Properties predicted by machine learning for possibly hypothetical materials:

ML-r2SCAN run on Li1 Sb2 (space group P6̄m2, no. 187), (101̄1) surface finished: γ_surf = 0.26 J m⁻²
ML-r2SCAN+rVV10 run on Al2 As2 Sr1 Zn2 (space group R3̄m, no. 166), (011̄2) surface finished: γ_surf = 0.78 J m⁻²
ML-r2SCAN run on C3 Pd1 Ti2 (space group Immm, no. 71), (010) surface finished: γ_surf = 1.36 J m⁻²
ML-r2SCAN run on ZrTa3C4 (space group Pm-3m), (100) surface finished: γ_surf = 1.65 J m⁻²
ML-r2SCAN run on Fe2 O1 Ti6 (space group Fm3̄m, no. 225), (211) surface finished: γ_surf = 2.20 J m⁻²
ML-PBEsol run on Cl10 Sc6 Si3 Zr5 (space group Cmmm, no. 65), (021) surface finished: γ_surf = 0.33 J m⁻²
ML-r2SCAN run on W7 Zr1 (space group Im3̄m, no. 229), (111) surface finished: γ_surf = 3.45 J m⁻²
ML-r2SCAN run on Ge1 Ru2 Si3 Ti3 (space group Pnma, no. 62), (102) surface finished: γ_surf = 1.89 J m⁻²
ML-r2SCAN run on Rh6 Sn6 Sr1 (space group Immm, no. 71), (310) surface finished: γ_surf = 1.22 J m⁻²
ML-r2SCAN run on Fe1 Mn2 Nb3 (space group P4/mmm, no. 123), (102) surface finished: γ_surf = 2.71 J m⁻²
ML-r2SCAN run on ordered Zr₂CSe₀.₅S₀.₅ (space group P6̄m2, no. 187), (112̄0) surface finished: γ_surf = 1.95 J m⁻²
ML-r2SCAN+rVV10 run on Au2Sn3 (space group P63/mmc), (10-12) surface finished: γ_surf = 0.76 J m⁻²
ML-r2SCAN run on Hf1 Re5 Ta4 (space group P4/mmm, no. 123), (110) surface finished: γ_surf = 3.27 J m⁻²
ML-r2SCAN+rVV10 run on S1 Sb2 (space group P3̄m1, no. 164), (0001) surface finished: γ_surf = 0.18 J m⁻²
ML-r2SCAN+rVV10 run on Lu2 O11 S3 Sn1 (space group P1, no. 1), (11̄0) surface finished: γ_surf = 0.54 J m⁻²
ML-r2SCAN run on As1 In1 Te1 Zn1 (space group R3m, no. 160), (011̄8) surface finished: γ_surf = 0.47 J m⁻²